Estimated by a model fitted to DFT

Gd₂O₃(110) (Ia3̄) covered by NbAs(103) (I4₁md)
functional: estimated r2SCAN+rVV10
remark: this method failed a lab check: work of separation
work of separation W_sep: 1.34 J/m²